Surrogate-model predictions

| crystal | theory | remark | result |
|---|---|---|---|
| P63/mmc Mg(0001) on P6/mmm HfB2(0001) | ML-estimated r²SCAN+rVV10 | - | work of separation per unit area 4.03 J m-2 |
| NdSe (100) (Fm-3m) grown on Zr2Ni (101) (I4/mcm) | ML-estimated r²SCAN+rVV10 | - | work of separation per unit area 1.9 J m-2 |
| P4/mmm NbIr(101) on Pm-3m CsCl(110) | ML-estimated r²SCAN+rVV10 | this method failed a lab check: work of separation | work of separation per unit area 0.68 J m-2 |
| SrO (100) (Fm-3m) grown on K2S3 (010) (Cmc21) | ML-estimated r²SCAN+rVV10 | - | work of separation per unit area 0.47 J m-2 |
| R-3c Al2O3(0001) on P63/mmc Na3Sb(0001) | ML-estimated r²SCAN+rVV10 | - | work of separation per unit area 1.38 J m-2 |
| Mo3B2 (201) (P4/mbm) grown on CuInTe2 (110) (I-42d) | ML-estimated r²SCAN+rVV10 | this method failed a lab check: work of separation | work of separation per unit area 2.02 J m-2 |
| TiAl3 (001) (I4/mmm) grown on CuGaSe2 (101) (I-42d) | ML-estimated r²SCAN+rVV10 | this method failed a lab check: work of separation | work of separation per unit area 1.85 J m-2 |
| ScF3 (110) (Pm-3m) grown on Ba3P4 (010) (Fdd2) | ML-estimated r²SCAN+rVV10 | - | work of separation per unit area 0.9 J m-2 |
| Fm-3m Co2FeGa(100) on Pm-3n Cr3Si(100) | ML-estimated r²SCAN+rVV10 | - | work of separation per unit area 4.8 J m-2 |
| HfTe5 (021) (Cmcm) grown on Ti2GaC (0001) (P63/mmc) | ML-estimated r²SCAN+rVV10 | - | work of separation per unit area 3.09 J m-2 |
| Pm-3m YPt3(100) on I41/amd Sn(101) | ML-estimated r²SCAN+rVV10 | - | work of separation per unit area 3.31 J m-2 |
| Fm-3m Rb2SnCl6(100) on Pna21 CdP2(010) | ML-estimated r²SCAN+rVV10 | - | work of separation per unit area 0.36 J m-2 |
| TaN (10-10) (P-6m2) grown on ZrO2 (001) (P42/nmc) | ML-estimated r²SCAN+rVV10 | this method failed a lab check: work of separation | work of separation per unit area 0.8 J m-2 |
| Sn (100) (I41/amd) grown on BP (110) (F-43m) | ML-estimated r²SCAN+rVV10 | this method failed a lab check: work of separation | work of separation per unit area 1.32 J m-2 |
| Pm-3m LaPd3(100) on Cmme Pb2OClF(010) | ML-estimated r²SCAN+rVV10 | this method failed a lab check: work of separation | work of separation per unit area 0.75 J m-2 |
| BaAg5 (11-21) (P6/mmm) grown on Ni3Si (100) (Pm-3m) | ML-estimated r²SCAN+rVV10 | - | work of separation per unit area 2.69 J m-2 |
| MoC (11-20) (P-6m2) grown on YPO4 (110) (I41/amd) | ML-estimated r²SCAN+rVV10 | this method failed a lab check: work of separation | work of separation per unit area 1.78 J m-2 |
| Mg (0001) (P63/mmc) grown on InS (010) (Pnnm) | ML-estimated r²SCAN+rVV10 | this method failed a lab check: work of separation | work of separation per unit area 1.24 J m-2 |
| Sc(0001) on Li2CO3(001) (zabuyelite structure) | ML-estimated r²SCAN+rVV10 | this method failed a lab check: a work of adhesion's change between two substrates | interface separation energy 0.59 J m-2 |
| R-3c LaCuO3(10-14) on P6/mmm YSi2(10-11) | ML-estimated r²SCAN+rVV10 | - | work of separation per unit area 3.34 J m-2 |
| TbHg (111) (Pm-3m) grown on SiC (100) (F-43m) | ML-estimated r²SCAN+rVV10 | this method failed a lab check: work of separation | work of separation per unit area 4.06 J m-2 |
| Tm (10-10) (P63/mmc) grown on TaN (10-11) (P-62m) | ML-estimated r²SCAN+rVV10 | - | work of separation per unit area 3.76 J m-2 |
| Im-3m Ta(110) on Pna21 MgGeN2(100) | ML-estimated r²SCAN+rVV10 | this method failed a lab check: work of separation | work of separation per unit area 3.1 J m-2 |
| P-3m1 Ag2BaS2(0001) on P-3m1 Pr2O3(0001) | ML-estimated r²SCAN+rVV10 | - | work of separation per unit area 0.79 J m-2 |